# Neural-network predictions (not calculations)

1. SrZr0.5Ti0.5O3/KNb0.25Sb0.75O3 heterojunction, pseudomorphic on Ba0.5Pb0.5TiO3(001): an ML model of a dielectric-dependent hybrid + SOC (remark: this method failed a lab check) electron barrier from the first layer into the second -1.92 eV
2. ZnCdTl2F6 (space group P4/mmm): ML-r²SCAN (remark: without LO-TO splitting) highest zone-center phonon frequency 456 cm-1
3. Zn2BeSe3 (space group P-43m): ML-r²SCAN static dielectric constant 9.0
4. Fe3Tc on amorphous HfO2: ML-r²SCAN (remark: a learned potential made the glass; this method failed a lab check) effective work function 4.19 eV
5. Ta3B2 (space group P4/mbm), B vacancy (V_{B}) diffusion, path: the easiest: ML-r2SCAN on a learned potential's paths migration barrier 2.87 eV
6. BaTm2O4 (space group Cmcm), Pd on Tm's site: an ML model of the study of a defect (r2SCAN, against HSE06's band edges, with one trapped carrier's self-interaction removed) (remark: further charges may be stable) defect's formation energy in mid-gap, under the growth that favours it 1.25 eV
7. P-43m Cu3TaS4(110) on I-42d AgInS2(110): ML-r2SCAN+rVV10 with HSE06 band edges valence offset (film less substrate) 0.28 eV
8. HfS3(001) [P21/m]/GaN(110) [F-43m] heterointerface: ML-r2SCAN+rVV10 with HSE06 band edges valence offset (film less substrate) -0.51 eV